Estimates, from a fitted model

Columns: ML-estimated direct band gap [eV]; ML-estimated average volume per atom [Å^3]; ML-estimated formation enthalpy [eV per atom]; ML-estimated fusion temperature [K]
Hf0.8Ta0.2N0.5O1.5 | 3.2, 11.65, -3.1, 2300
HfZr3S8 | 2.1, 22.5, -1.8, 1600
NaGeSb | 0.80, 27.6, -0.25, 810
MnTeP | 0.9, 20.7, -0.36, 1100
Tl5Au2Cl8Se3I3 | 2.1, 29.9, -0.58, 590
Na3Bi2Cl9 | 4.4, 27.6, -1.5, 660
Sm3TaS7 | 1.6, 21.4, -2.0, 1800
Sm0.4Bi1.6S3 | 1.3, 24.9, -0.71, 1200
Sm0.5Nd0.5N | 1.2, 16.39, -1.7, 2400
Cr0.85Ba0.15GaTe3 | 0.66, 29.3, -0.52, 1100
Cs2HfCuS4 | 3.0, 29.9, -1.4, 1300
Yb2ZnO4 | 3.2, 13.03, -3.2, 2300
Tl0.8K0.2Se | 1.1, 28.9, -0.46, 780
orthorhombic Li2Te3Sn (Cmc21, no. 36) | 1.5, 31.2, -0.64, 800
SrHoAgTe3 | 1.5, 30.3, -1.3, 1400
CdTe2Hg | 0.47, 33.8, -0.32, 1100
HoIn16As12P5 | 0.9, 27.2, -0.36, 1200
La4Nd3Se3N5 | 1.8, 21.8, -1.9, 1800
Cd0.54Hg0.46Te | 0.50, 33.8, -0.34, 1100
ScS3 | 2.3, 19.56, -1.5, 1300
GeLaO6Sr2 | 6.0, 14.40, -3.1, 2100
Ag3BAs8O23 | 3.4, 12.65, -1.3, 960
CdTe0.9S0.1 | 1.5, 32.5, -0.53, 1300
AlTe | 2.4, 29.4, -0.52, 1200
MnTl3O3 | 1.3, 19.33, -1.1, 870
Ba4SbAsO | 1.0, 34.0, -1.7, 1500
H8InC2S2N4Cl | 4.2, 12.57, -0.24, 520
ZnLu2S4 | 2.6, 22.7, -1.9, 1800
TiSnRh | 0.8, 18.69, -0.67, 1600
Ge0.74Sn0.26S | 1.4, 21.8, -0.41, 860
NaSiFe | 0.58, 17.45, -0.15, 1200
Al4In5GaAs10 | 1.5, 25.0, -0.42, 1300